Estimates from a network trained on simulations (not first-principles results)

compound	space group	system	theory	remark	result
ScRu deposited on indium arsenide (110)	-	-	ML-DFT-r2SCAN	-	specific interfacial energy -0.58 J/m²
AuAlP$_2$S$_6$	R3	-	ML-r²SCAN+rVV10	without LO-TO splitting	highest-frequency Γ mode without LO–TO splitting 579 cm⁻¹
amorphous Tb2O3 on Si3Ge	-	-	ML-r²SCAN with hybrid band edges	a learned potential made the glass; this method failed a lab check; 4f levels left out	conduction band offset (insulator relative to the semiconductor) 1.70 eV
TiNb$_3$O$_6$	R$\bar{3}$	N$_{O}$, in the growth environment that most promotes this defect	ML-r²SCAN with HSE06 band edges	further charges may be stable	formation energy with the Fermi level at midgap 0.94 eV
RuSb$_2$Te	P2$_1$/c	Te vacancy diffusion, ion charge: 2, path: the easiest	ML-r²SCAN+rVV10 on a learned potential's paths	-	E$_m$ 2.42 eV
P63mc InN(10-10) on Fm-3m ScN(100)	-	-	ML-r²SCAN+rVV10	this method failed a lab check	interfacial work of separation 1.32 J/m²
SrAuGa	P213	-	ML-DFT-r2SCAN	-	Drude plasma frequency 2.48 eV
K$_2$InGa$_2$CuCl$_{13}$	Cm	-	ML-r²SCAN+rVV10	-	estimated E$_{gap}$ 1.08 eV
NaCd3Se2S4	P-3m1	-	ML-r²SCAN+rVV10	-	estimated E$_{gap}$ 0.00 eV
amorphous Sc2Zr2O7 on monolayer MoS2	-	-	ML-r²SCAN with hybrid band edges	a learned potential made the glass; this method failed a lab check	conduction band offset (insulator relative to the semiconductor) 2.32 eV
amorphous As60Si15Se25	-	-	ML-r²SCAN+rVV10	a learned potential made the glass	dens. 4.14 g/cm³
Cmcm Sr2Ta2O7(010) on Pm-3m BaSnO3(110), fit 4	-	-	ML-r²SCAN+rVV10 with HSE06 band edges	-	valence band offset (film relative to the substrate) -0.10 eV
KCrSeS	R3m	Se vacancy, in the growth that favours it most	ML-r²SCAN with HSE06 band edges	further charges may be stable	formation energy with the Fermi level at midgap 1.42 eV
Pb(001) on Ta-ended Ta2N(10−11) (ε-Fe2N structure)	-	-	ML-r²SCAN+rVV10	this method failed a lab check	interfacial work of separation 2.65 J/m²
non-crystalline Si–Mg–Ta–O–N (23.1 at.% Si, 7.8 at.% Mg, 6.3 at.% Ta, 48.3 at.% O and 14.4 at.% N)	-	-	an ML model of a learned potential	-	dens. 3.68 g/cm³
ZnRh$_2$Se$_4$	Fd$\bar{3}$m	vanadium substitutional on Zn	ML-r²SCAN with HSE06 band edges	further charges may be stable	(+1/0) donor level above the valence band 0.78 eV
amorphous Er$_{0.5}$Zr$_{0.5}$O$_{1.07}$N$_{0.46}$–silicon interface	-	-	ML-r²SCAN with hybrid band edges	a learned potential made the glass; this method failed a lab check; 4f levels left out	conduction band offset (insulator relative to the semiconductor) 1.03 eV
non-crystalline HfAsSbTe (atomic ratio Hf:As:Sb:Te = 38:8:13:41)	-	-	ML-r²SCAN+rVV10	a learned potential made the glass	dens. 8.51 g/cm³
TcSi in contact with amorphous hafnium oxide	-	-	ML-DFT-r2SCAN	a learned potential made the glass	rigid work of separation 1.53 J/m²
Sc (scandium)	Fm$\bar{3}$m	Ir at infinite dilution	ML-DFT-r2SCAN	-	solution energy referenced to the solute's elemental chemical potential -1.87 eV
NH$_4$H$_2$PO$_4$	P2$_1$2$_1$2$_1$	-	ML-r²SCAN+rVV10	-	bulk modulus K 30.5 GPa
Na$_4$Mn$_3$Sb$_2$O$_{10}$	P$\bar{1}$	-	ML-r²SCAN+U	-	estimated E$_{gap}$ 1.31 eV
scandium(III) sulfide (001) deposited on Ba$_3$P$_4$(100)	-	-	ML-r²SCAN+rVV10 with HSE06 band edges	-	valence band offset (film relative to the substrate) -1.06 eV
amorphous Si0.9Nd0.1N1.3 on GaSb	-	-	ML-r²SCAN with hybrid band edges	a learned potential made the glass; this method failed a lab check; 4f levels left out	conduction band offset (insulator relative to the semiconductor) 2.07 eV